Estimated by a model fitted to DFT

At the estimated HSE06 level, Cd on Hf's site next to Na on Hf's site in polar orthorhombic HfO2 shows a complex binding energy with E_F at the conduction band's bottom of -0.84 eV. According to estimated HSE06, La replacing a Zr atom next to Na replacing a Zr atom in monoclinic ZrO2 [P21/c] has a binding energy, neutral complex from neutral partners of 1.47 eV. At the ML-HSE06 level, the nearest-neighbour configuration of Hf at a site normally held by Al and N at an interstitial site in α-Al2O3 shows a pair binding energy (Hf_Al(+1) + N_i(0) → Hf_Al–N_i(+1)) of 0.54 eV. At the ML-estimated HSE06 level, the Hf_Ga-F_i complex in hexagonal GaN shows a neutral-state association energy of 3.55 eV. At the estimated HSE06 level, nickel replacing a germanium atom next to tantalum in place of one germanium atom in rutile GeO2 shows a binding energy (positive if they attract) (Fermi level at the valence band's top) of 0.07 eV. At the surrogate HSE06 level, a single C vacancy as a nearest neighbour of the F interstitial in diamond (C) shows a defect-pair binding energy for v_C(-2) + F_i(-1) → v_C–F_i(-3) of 2.73 eV. According to surrogate HSE06, the Al_In substitutional defect and the F_P substitutional defect on neighbouring sites in zinc-blende InP has a binding energy (positive if they attract) (Al_In(0) + F_P(0) → Al_In–F_P(0)) of 0.36 eV. According to surrogate HSE06, an I_O substitution paired with a Na atom occupying a Cu site in cuprite (Cu2O) has a charge-conserving binding energy for I_O(-1) + Na_Cu(0) → I_O–Na_Cu(-1) of 0.21 eV. At the ML-estimated HSE06 level, a complex of interstitial H and the Te-on-O substitution at nearest-neighbour separation in A-La2O3 shows an energy lowering upon pairing, Te_O(+6) + H_i(+1) → Te_O–H_i(+7) of -0.52 eV. At the ML-estimated HSE06 level, a nearest-neighbor pair of interstitial Li and a missing C atom in 4H-SiC shows a binding energy of the neutral pair of 2.78 eV. According to surrogate hybrid DFT (HSE06), P on O's site next to interstitial vanadium (V, which isn't a vacancy) in bixbyite In2O3 [Ia-3] has a binding energy (positive if they attract) (between neutral defects) of 1.69 eV. At the ML-HSE06 level, a complex of interstitial Na and substitutional N on the As site at nearest-neighbour separation in zinc-blende GaAs shows a pair binding energy at total charge +1 of -0.13 eV.